Surrogate-model predictions

Formula	Symmetry	Case	Theory	Remark	Result
beta-gallium(III) oxide	-	lithium–phosphorus complex (Li_i–P_O)	ML-HSE06	-	E_b (positive if bound) for P_O^••••• + Li_i^• → (P_O-Li_i)^•••••• -1.44 eV
zinc blende silicon carbide	-	nickel–vacancy complex (Ni_i–V_Si)	ML-HSE06	shallow levels aren't counted	ε(0/−1) − E_v 1.55 eV
anatase TiO2	I41/amd	Al on Ti's site next to Hf on Ti's site	ML-HSE06	-	E_b (positive if bound) for E_F at the CBM -0.01 eV
α-Al2O3	R-3c	Si on O's site next to Zn on Al's site	ML-predicted HSE06	shallow levels aren't counted	ε(−1/−2) − E_v 4.82 eV
CuAu-I ordered In0.5Ga0.5As	-	zinc–potassium complex (Zn_Ga–K_In), an ordered alloy	estimated HSE06	-	E_b (positive if bound) for E_F at the VBM 0.29 eV
diamond cubic silicon	Fd-3m, cubic	lithium–cobalt complex (Li_i–Co_i)	estimated HSE06	-	E_b (positive if bound) for Co_i^× + Li_i^• → (Co_i-Li_i)^• 0.13 eV
wurtzite GaN	P63mc	Mn on Ga's site next to Y on Ga's site	ML-HSE06	-	E_b (positive if bound) for Mn_Ga^• + Y_Ga^× → (Mn_Ga-Y_Ga)^• 0.26 eV
zinc blende cadmium telluride	-	chlorine–carbon complex (Cl_i–C_Te)	surrogate HSE06	-	E_b (positive if bound) for C_Te′′ + Cl_i^• → (C_Te-Cl_i)′ 1.29 eV
GaAs	F-43m	Bi migration by the interstitial mechanism, zinc-blende, charge -1	ML-predicted HSE06	-	migration barrier 1.03 eV
β-silicon nitride	-	tantalum–antimony complex (Ta_Si–Sb_Si)	surrogate HSE06	-	E_b (positive if bound) for neutral pair from neutral constituents 2.19 eV
zinc-blende GaP	F-43m	C on Ga's site next to La on Ga's site	surrogate HSE06	shallow levels aren't counted	ε(+1/0) − E_v 1.53 eV
monoclinic zirconium dioxide	P2_1/c, monoclinic	oxygen–sulfur complex (O_i–S_O)	surrogate HSE06	shallow levels aren't counted	ε(+4/+2) − E_v 1.59 eV
HfO2	Pca21	Fe on Hf's site next to W on Hf's site	estimated HSE06	shallow levels aren't counted	ε(−3/−5) − E_v 5.39 eV
cubic diamond (carbon)	-	cobalt–chlorine complex (Co_i–Cl_i)	ML-predicted HSE06	-	E_b (positive if bound) for Cl_i^• + Co_i^• → (Cl_i-Co_i)^•• -0.34 eV
bixbyite yttria	-	tin–lithium complex (Sn_Y–Li_Y)	estimated HSE06	-	E_b (positive if bound) for Li_Y′′ + Sn_Y′ → (Li_Y-Sn_Y)′′′ -0.17 eV
w-aluminum nitride	-	zinc–yttrium complex (Zn_Al–Y_Al)	ML-estimated HSE06	shallow levels aren't counted	ε(0/−1) − E_v 1.02 eV
fcc iridium	-	iridium-vacancy-assisted migration of iridium-site platinum	estimated r2SCAN	-	migration barrier 2.44 eV
monoclinic IGZO	P2/m, monoclinic	sodium–cadmium complex (Na_Ga–Cd_In), an ordered alloy	ML-estimated HSE06	-	E_b (positive if bound) for E_F at the VBM 0.36 eV
germanium-I	-	chlorine–sulfur complex (Cl_i–S_Ge)	surrogate HSE06	shallow levels aren't counted	ε(+1/0) − E_v 0.66 eV
zinc blende gallium antimonide	-	argon diffusing interstitially, charge state 0	estimated r2SCAN	-	migration barrier 0.93 eV
alpha-quartz silica	P3_221, trigonal	hydrogen–beryllium complex (H_i–Be_Si)	ML-predicted HSE06	-	E_b (positive if bound) for neutral pair from neutral constituents 6.05 eV
wurtzite zinc oxide	-	molybdenum diffusing interstitially, charge state +2	surrogate r2SCAN	-	migration barrier 1.23 eV
rutile GeO2	P42/mnm	vacancy of O next to interstitial vanadium (V, which isn't a vacancy)	estimated HSE06	-	E_b (positive if bound) for V_O^× + vanadium_i^× → (V_O-vanadium_i)^× 1.77 eV
rutile tin dioxide	-	potassium–tantalum complex (K_i–Ta_Sn)	ML-HSE06	-	E_b (positive if bound) for E_F at the VBM -0.26 eV